Approximate values from a learned model for known or invented materials (not calculations)

1. HfMnO4 (space group #12), (001)-oriented surface: an ML model of the study of adsorption in HSE06+D4 (starting from r²SCAN's structures) F adsorption energy (HSE06+D4) 1.34 eV
2. TmZnGa (space group #62), (210)-oriented surface: ML-DFT (r2SCAN) energy of chlorine adsorption with the regularized-restored SCAN (r²SCAN) functional -2.42 eV
3. CuNiPt6 (space group Fm-3m), (110) surface: ML-RPBE OH adsorption energy (RPBE) 0.37 eV
4. Sc2Rh3Ga2 (space group #12), (010)-oriented surface: an ML model of the study of adsorption in HSE06 (starting from r²SCAN's structures) adsorption energy E_ads of Cl at the HSE06 level -2.08 eV